However they are worded, all statements below give machine-learned estimates of the named method's results, not calculations or measurements. Some random noise has been added.

Method: estimated HSE06; property: interstitial-to-cluster binding energy; structure: diamond-cubic germanium (No. 227) containing the Al_i defect attached to the B3V complex (remark: all defects neutral); value: 5.4 eV.
With estimated HSE06, the association energy (energy released on pairing) for neutral pair from neutral constituents for a N–Br defect pair (N_Si–Br_Ge) in zincblende Si₀.₅Ge₀.₅ (ordered mixed crystal) is about 2.9 eV.
When a dopant-vacancy complex of composition Zn2V in diamond-cubic Ge (Fd-3m) with oxygen at an interstitial site attached (remark: all defects neutral) is treated with estimated HSE06, the interstitial-to-cluster binding energy is 2.3 eV.
In estimated HSE06, the binding energy Eb (positive means attraction) for neutral pair from neutral constituents associated with F on Ge's site next to interstitial Cu in zinc-blende SiGe (F-43m, an ordered alloy) is about 3.0 eV.
Evaluating the pairing energy (positive if bound) for neutral pair from neutral constituents for Ca on Ge's site next to interstitial S in diamond-cubic Ge (Fd-3m) with estimated HSE06 gives 1.71 eV.
If estimated HSE06 is used for the vacancy-dopant cluster SbV in α-Ge with the C_i defect attached (remark: all defects neutral), the resulting binding energy of the added interstitial is 3.73 eV.
What does estimated HSE06 give for the attachment energy (one extra neutral interstitial joining a neutral cluster, positive if bound) of one sodium atom in an interstitial position held at the SnV complex in Ge? 1.5 eV.
Using estimated HSE06, we find that the binding energy of the complex for neutral pair from neutral constituents (> 0 is attractive) for the boron–titanium complex (B_i–Ti_i) in silicon (Si) is 2.07 eV.
Within the estimated HSE06 approximation, the binding energy of the added interstitial for the complex formed when interstitial hafnium joins a vacant site bordered by four Mg in substitutional positions in diamond cubic Si (Fd-3m, No. 227) (remark: all defects neutral) takes the value 2.6 eV.
Question: For interstitial Ag adjacent to interstitial vanadium in diamond-cubic Ge, what is the pairing energy (positive if bound) for neutral pair from neutral constituents in estimated HSE06? Answer: about 0.4 eV.
Method: estimated HSE06; property: association energy (neutral pair from neutral constituents, positive if bound); structure: the Zr interstitial paired with substitutional Mn in diamond cubic silicon (Fd3̄m); value: 2.5 eV.
In the estimated HSE06 description of Ge containing interstitial oxygen attached to a vacancy whose nearest neighbours include three Sb, the interstitial binding energy (relative to the existing neutral cluster and a distant neutral interstitial, positive if bound) is 1.0 eV.
Estimated HSE06 puts the pair binding energy for neutral defects (isolated defects minus complex) for a complex of copper at an interstitial site and sodium at an interstitial site in diamond-cubic germanium at 0.8 eV.
